These calculated values have been blurred a little, so none is exact.

What does approximate DFT-HSE06 give for the binding energy (positive if they attract) (between neutral defects) of the (Zn_Ga–S_As) defect complex in zinc-blende GaAs (No. 216)? 1.5 eV.
The approximate r2SCAN+rVV10 with HSE06 band edges prediction for the hole barrier from the lower sheet into the upper of MoSSe on ZrSeS (remark: this method failed a lab check: barrier for holes) is -0.7 eV.
[approximate r2SCAN+rVV10] The unrelaxed work of separation for 1L-α-In2Se3 (octahedral In down) contacted by TiS2 is about 0.1 J/m².
For the (Si_Ga–Be_Ga) defect complex in zinc-blende GaAs (No. 216), approximate DFT-r2SCAN gives the binding energy (positive if they attract) (Be_Ga(-1) + Si_Ga(+1) → Be_Ga–Si_Ga(0)) as about 0.13 eV.
For reference, the approximate r2SCAN with HSE06 band edges hole barrier for HfRh3/4H-SiC(000-1) (remark: this method failed its lab check) is 1.59 eV.
Based on approximate DFT-r2SCAN, the migration barrier (along [0 0 1]) for Mn_i diffusion in Si2N2O (No. 36, orthorhombic, q=0, unpaired electrons: 3) (remark: In HSE06 the form with 5 unpaired electrons is 0.12 eV lower, and its own barrier is 0.47 eV) is estimated at about 0.21 eV.
With the approximate DFT-HSE06 functional, the segregation energy (from the interior of Si0.75Ge0.25) for Si0.75Ge0.25 on (110) Si with S substitution for either Ge or Si at the interface (1.19×10¹⁴ per cm²) (remark: the alloy is an ordered stand-in) works out to about -0.02 eV.
Within approximate r2SCAN+rVV10 with HSE06 band edges, the conduction offset (film less substrate) for the cubic Cu3NbSe4(100)/cubic Ge(100) heterojunction comes to about 0.5 eV.
For the (La_Zr–La_Hf) defect complex in ordered Hf0.5Zr0.5O2 (No. 7, an ordered alloy), approximate DFT-HSE06 gives the transition level above valence band (0/-2) as 0.8 eV.
The unrelaxed work of separation that approximate r2SCAN+rVV10 assigns to 1L-PbI2 contacted by NbC(100) is about 0.6 J/m².
